crystal & symmetry & functional & reflectivity for light of wavelength 550 nm [%] \\
\hline
GaAu & P$\bar{6}$m2 & ML-r2SCAN & 74.9 \\